| Formula | Method | Remark | Electron barrier [eV] |
|---|---|---|---|
| BaPd(010)/Ba2BiSbO6(10-14) | ML-r2SCAN+rVV10 with HSE06 band edges | this method failed a lab check | 0.5 |
| Fm-3m Pt(100) on F-43m HoNiSb(110) | ML-r2SCAN+rVV10 with HSE06 band edges | this method failed a lab check; 4f levels left out | 0.2 |
| Pt3Ge(101)/ZnSe(110) | ML-r2SCAN+rVV10 with HSE06 band edges | this method failed a lab check | 1.0 |
| Nb5Se4(100)/ScVO4(101) | ML-r2SCAN+rVV10 with HSE06 band edges | this method failed a lab check | 0.5 |
| Al(110)/BaPdS2(110) | ML-r2SCAN+rVV10 with HSE06 band edges | this method failed a lab check | 0.0 |
| TaN(10-10) [P-62m]/BeTe(111)A, fit 4 | ML-r2SCAN+rVV10 with HSE06 band edges | this method failed a lab check | 1.5 |
| PdHg(101)/AlF3(10-14), fit 2 | ML-r2SCAN+rVV10 with HSE06 band edges | this method failed a lab check | 2.8 |
| Pmmn Ag3Sn(021) on Cmc21 Si2N2O(100) | ML-r2SCAN+rVV10 with HSE06 band edges | this method failed a lab check | 4.0 |
| NbB(111)/Bi2Te3(0001) | ML-r2SCAN+rVV10 with HSE06 band edges | this method failed a lab check | -0.7 |
| TiAl(110)/YOF(0001) | ML-r2SCAN+rVV10 with HSE06 band edges | this method failed a lab check | 2.0 |
| Mo3Si(111)/LuNbO4(010) | ML-r2SCAN+rVV10 with HSE06 band edges | this method failed a lab check | 0.7 |
| P4/mbm YB4(110) on Fd-3m ZnGa2O4(111) | ML-r2SCAN+rVV10 with HSE06 band edges | this method failed a lab check | 0.1 |
| Cd(0001)/Al5C3N(0001) | ML-r2SCAN+rVV10 with HSE06 band edges | this method failed a lab check | 0.6 |
| Ta2Se(001)/cubic GeTe(111), fit 2 | ML-r2SCAN+rVV10 with HSE06 band edges | this method failed a lab check | 0.1 |
| IrSi(101)/Tb2O2Te(102) | ML-r2SCAN+rVV10 with HSE06 band edges | this method failed a lab check; 4f levels left out | 0.9 |
| TiW(111) [bcc (111)]/Mg2Ge(111) | ML-r2SCAN+rVV10 with HSE06 band edges | this method failed a lab check | 0.0 |